Machine-learning estimates, not calculations

{"formula": "Zr(101̄0) [P6₃/mmc] grown on Si(111) [Fd3̄m]", "xc": "estimated r2SCAN+rVV10", "remark": "this method failed a lab check: work of separation", "ideal work of separation [J/m2]": 3.63}
{"formula": "P-3m1 CaZn2P2(0001) on I222 Ag2BaSnS4(100)", "xc": "estimated r2SCAN+rVV10", "ideal work of separation [J/m2]": 0.52}
{"formula": "PbSb₂O₆(101̄2) [P3̄1m] grown on ZnGeN₂(010) [Pna2₁]", "xc": "estimated r2SCAN+rVV10", "ideal work of separation [J/m2]": 1.79}
{"formula": "Pm-3m FeNi3(100) on P43212 ZnP2(001)", "xc": "estimated r2SCAN+rVV10", "remark": "this method failed a lab check: work of separation", "ideal work of separation [J/m2]": 2.85}
{"formula": "BaAl₂O₄(0001) [P6₃22] grown on SrGeTeO₆(0001) [P312]", "xc": "estimated r2SCAN+rVV10", "ideal work of separation [J/m2]": 1.43}
{"formula": "V₃Sn(110) [Pm3̄n] grown on NbAu₂(101̄1) [P6/mmm]", "xc": "estimated r2SCAN+rVV10", "ideal work of separation [J/m2]": 4.35}
{"formula": "Mo(110) [Im3̄m] grown on LuPO₄(110) [I4₁/amd]", "xc": "estimated r2SCAN+rVV10", "remark": "this method failed a lab check: work of separation", "ideal work of separation [J/m2]": 1.41}
{"formula": "Ni₃N(101̄1) [P6₃22] grown on Ca(110) [Fm3̄m]", "xc": "estimated r2SCAN+rVV10", "ideal work of separation [J/m2]": 2.87}
{"formula": "FePd(001) [P4/mmm] grown on ZrSi₂(021) [Cmcm]", "xc": "estimated r2SCAN+rVV10", "ideal work of separation [J/m2]": 3.79}
{"formula": "ZnGa₂O₄(110) [Fd3̄m] grown on AgTaF₆(001) [P4₂/mcm]", "xc": "estimated r2SCAN+rVV10", "ideal work of separation [J/m2]": 0.95}
{"formula": "Au(111) [Fm3̄m] grown on MgCu₂(100) [Fd3̄m]", "xc": "estimated r2SCAN+rVV10", "ideal work of separation [J/m2]": 2.77}
{"formula": "CoGa(110) [Pm3̄m] grown on ZrC(100) [Fm3̄m]", "xc": "estimated r2SCAN+rVV10", "ideal work of separation [J/m2]": 2.15}
{"formula": "Cmcm FeAl6(001) on Fm-3m CrN(100)", "xc": "estimated r2SCAN+rVV10", "remark": "this method failed a lab check: work of separation", "ideal work of separation [J/m2]": 1.62}
{"formula": "CoAl(110) deposited on LiTaO₃(101̄0)", "xc": "estimated r2SCAN+rVV10", "remark": "this method failed a lab check: a work of adhesion's change between two substrates", "ideal work of separation [J/m2]": 1.35}
{"formula": "TiN(001) deposited on IrO₂(110)", "xc": "estimated r2SCAN+rVV10", "remark": "this method has passed no lab check, and failed one on pairs that react", "ideal work of separation [J/m2]": 3.13}
{"formula": "YZn(110) [Pm3̄m] grown on Fe₂O₃(101̄1) [R3̄c]", "xc": "estimated r2SCAN+rVV10", "remark": "this method failed a lab check: work of separation", "ideal work of separation [J/m2]": 3.43}
{"formula": "NbIr₃(111) [Pm3̄m] grown on ZrIr₃(111) [Pm3̄m]", "xc": "estimated r2SCAN+rVV10", "ideal work of separation [J/m2]": 6.25}
{"formula": "Cmcm TiSi2(010) on Pnnm FeAs2(010)", "xc": "estimated r2SCAN+rVV10", "remark": "this method failed a lab check: work of separation", "ideal work of separation [J/m2]": 2.4}
{"formula": "FeNi(001) [P4/mmm] grown on ZrPtGe(101) [Pnma]", "xc": "estimated r2SCAN+rVV10", "ideal work of separation [J/m2]": 3.64}
{"formula": "W(110) [Im3̄m] grown on BaTe₃(001) [P4̄2₁m]", "xc": "estimated r2SCAN+rVV10", "remark": "this method failed a lab check: work of separation", "ideal work of separation [J/m2]": 2.28}
{"formula": "CdS(110) [F4̄3m] grown on Li₂Te(110) [Fm3̄m]", "xc": "estimated r2SCAN+rVV10", "ideal work of separation [J/m2]": 0.44}
{"formula": "PdGa(110) [P2₁3] grown on RuSi(110) [P2₁3]", "xc": "estimated r2SCAN+rVV10", "remark": "this method failed a lab check: work of separation", "ideal work of separation [J/m2]": 3.66}
{"formula": "Ru(101̄1) [P6₃/mmc] grown on Ni₃Ge(111) [Pm3̄m]", "xc": "estimated r2SCAN+rVV10", "ideal work of separation [J/m2]": 4.52}
{"formula": "MoTe₂(0001) [P6₃/mmc] grown on FeSe₂(101) [Pnnm]", "xc": "estimated r2SCAN+rVV10", "ideal work of separation [J/m2]": 0.4}
{"formula": "Ir₄Si₅(001) [P2₁/m] grown on Rh(111) [Fm3̄m]", "xc": "estimated r2SCAN+rVV10", "ideal work of separation [J/m2]": 4.51}
{"formula": "Cu₂ZnSnS₄(100) [I4̄] grown on MgIn₂S₄(100) [Fd3̄m]", "xc": "estimated r2SCAN+rVV10", "ideal work of separation [J/m2]": 1.01}
{"formula": "Cu₃TaTe₄(110) [P4̄3m] grown on UO₃(110) [Pm3̄m]", "xc": "estimated r2SCAN+rVV10", "ideal work of separation [J/m2]": 0.77}
{"formula": "Fm-3m Au(100) on C2/m AlNbO4(110)", "xc": "estimated r2SCAN+rVV10", "remark": "this method failed a lab check: work of separation", "ideal work of separation [J/m2]": 0.73}
{"formula": "YGe(001) [Cmcm] grown on Zr(101̄0) [P6₃/mmc]", "xc": "estimated r2SCAN+rVV10", "ideal work of separation [J/m2]": 2.76}
{"formula": "Pnma TiSi(210) on P63/mcm Ti5Si3(10-10)", "xc": "estimated r2SCAN+rVV10", "ideal work of separation [J/m2]": 3.35}
{"formula": "Ni₃N(101̄1) [P6₃22] grown on CaAg(111) [Cmcm]", "xc": "estimated r2SCAN+rVV10", "ideal work of separation [J/m2]": 2.81}
{"formula": "Co(0001) on Si3N4(0001) (α-silicon nitride structure)", "xc": "estimated r2SCAN+rVV10", "remark": "this method failed its lab check", "ideal work of separation [J/m2]": 2.67}